Estimated by a model fitted to DFT

formula & functional & remark & ideal work of separation [J m⁻²] \\
\hline
YPO4(100) (zircon structure)–CuAu(101) interface & ML-r2SCAN+rVV10 & this method failed a lab check: a work of adhesion's change between two substrates & 0.72 \\